Estimated by a model fitted to DFT

formula, method, work of separation per unit area [J/m2]
Im-3m V(110) on I4/mcm W5Si3(110), ML-estimated r2SCAN+rVV10, 5.26